A machine-learned model estimated all of the following values to approximate the stated functional; they are not calculations or measurements. Some random noise has been added.

According to ML-estimated HSE06 hybrid DFT, the binding energy (positive if they attract) (between neutral defects) for a Si monovacancy neighboring Cd on the Si site (VSi–CdSi) in zinc-blende SiGe (F-43m, ordered alloy phase) equals about 1.68 eV.
The value we adopt for the ML-estimated HSE06 hybrid DFT incremental binding energy (separate cluster and interstitial minus the combined complex, all neutral) of the defect in α-germanium made by adding an interstitial Au atom to a dopant-vacancy complex of composition SiV is 4.64 eV.
The work of separation after relaxation that ML-estimated r²SCAN+rVV10 assigns to HfC(001) (rock salt structure) coated with Cd(0001), with 12.1 atoms/nm² of O at the boundary (remark: this method has passed no lab check, and failed one on pairs that react) is 1.8 J/m².
Estimated work of adhesion (energy per area to part the interface into relaxed surfaces, leaving the impurity where the energy is lower) for a layer of Al(001) on a substrate of TiO2(110) (rutile structure) with C impurities at 1.1e15 cm⁻² sandwiched between them (remark: not checked against measurements) (ML-estimated r2SCAN meta-GGA): about 0.83 J/m².
Turning to the Mn_i defect at the interface of Y2Au on Si(110) (remark: an idealized interface), the ML-estimated r2SCAN meta-GGA energy of segregation (dopant at the optimal interface site minus dopant in the semiconductor) amounts to about -1.6 eV.
Using ML-estimated HSE06 hybrid DFT, we find that the binding energy (neutral defects, energy released on pairing) for Cd on Ge's site next to Re on Ge's site in zinc-blende SiGe (F-43m, an ordered alloy) is 0.65 eV.
In ML-estimated r2SCAN meta-GGA, the segregation energy (final minus initial energy as the dopant leaves the semiconductor interior for the best interface site) associated with an extra C atom between lattice sites in the interfacial region of amorphous Hf0.6Mg0.4O1.6/Si(001) (remark: an idealized interface; a learned potential made the glass) is -1.66 eV.
Checked the ML-estimated HSE06 hybrid DFT complex binding energy (> 0 is attractive) for neutral pair from neutral constituents for Ag on a lattice site next to Bi on a lattice site in diamond-cubic Ge (Fd-3m, no. 227) and got 1.05 eV.
We report the ML-estimated HSE06 hybrid DFT pair binding energy (positive if bound) for neutral defects for an interstitial vanadium atom complexed with a Zr substitutional in elemental silicon (Si) as 1.25 eV.
For the association energy for neutral defects (energy cost of separating the pair) for a complex of a Cr-on-Ge substitution and a Co-on-Si substitution (Cr_{Ge}–Co_{Si}) in zinc-blende Si₀.₅Ge₀.₅ (atomically ordered alloy), the ML-estimated HSE06 hybrid DFT value is 1.57 eV.
The binding energy (drop in energy from two distant neutral defects to one neutral pair) that ML-estimated HSE06 hybrid DFT assigns to the nearest-neighbour pair of a vacancy left by a missing Se atom and a vacancy on the Mo sublattice in monolayer MoSe2 is 2.4 eV.
The interstitial-to-cluster binding energy obtained with ML-estimated HSE06 hybrid DFT for a single BiV defect in silicon with the Fe interstitial attached (remark: all defects neutral) is 2.72 eV.
Within the ML-estimated HSE06 hybrid DFT approximation, the binding energy of the complex for neutral pair from neutral constituents (positive = bound) for interstitial Cr next to interstitial H in wurtzite GaN (P63mc) takes the value 1.7 eV.
Question: For interstitial N next to interstitial Na in zinc-blende SiGe (F-43m, an ordered alloy), what is the complex binding energy (energy released on pairing) for neutral pair from neutral constituents in ML-estimated HSE06 hybrid DFT? Answer: 1.6 eV.
The entry for an overlayer of Pd(111) on In2O3(11-20) (corundum structure) with 13.1 atoms of Ti per square nanometre at the buried interface (remark: this method failed a lab check: a work of adhesion's change between two substrates) records the ML-estimated r²SCAN+rVV10 relaxed work of separation (impurity left on the energetically preferred surface) as 4.1 J/m².
